C13H17Cl2NO (space group P21) / ML-r2SCAN / electronic permittivity by r2SCAN: 2.66
CaMn$_2$P$_2$ (space group I4/mmm) / ML-PBEsol+U / electronic permittivity: 14.3
SrLa4Si5O17 (space group P21/m) / ML-r2SCAN0 / electronic permittivity: 2.94
Y$_4$B$_2$O$_9$ (space group P2$_1$/c) / ML-r2SCAN and HSE06 / electronic permittivity: 3.44
ordered Mg$_{0.2}$Cd$_{0.8}$Se (space group R3m) / ML-r2SCAN and r2SCAN+rVV10 / electronic permittivity: 5.90
Sm$_3$Si$_6$P$_{11}$ (space group P4bm) / ML-HSE06 / electronic permittivity: 10.3
ordered Sr$_{0.5}$Ca$_{0.5}$O$_2$ (space group C2/m) / ML-HSE06 / electronic permittivity: 2.96
Ba$_2$MgAl$_9$Bi$_5$Sb$_{12}$ (space group P$\bar{1}$) / ML-r2SCAN / electronic permittivity by r2SCAN: 14.5
Na$_2$Cd$_3$I$_8$ (space group R$\bar{3}$m) / ML-HSE06 / electronic permittivity: 4.04
RbSr$_6$HSeO$_{18}$ (space group Cm) / ML-HSE06 / electronic permittivity: 2.67
CaY4S7 (space group Cm) / ML-r2SCAN / electronic permittivity: 6.14
Cd2ZnPSBr (space group Cc) / ML-r2SCAN / electronic permittivity by r2SCAN: 5.72
K$_{18}$Co$_{14}$MoO$_{34}$ (space group C2) / ML-PBEsol+U / electronic permittivity: 4.28
Li3SnGeClF6 (space group Pm) / ML-HSE06 / electronic permittivity: 2.83
Ag$_2$CdCoF$_7$ (space group Imma) / ML-r2SCAN+U and HSE06 / electronic permittivity: 2.75
TlCu$_3$I$_3$Br$_3$ (space group I$\bar{4}$2d) / ML-r2SCAN / electronic permittivity by r2SCAN: 6.35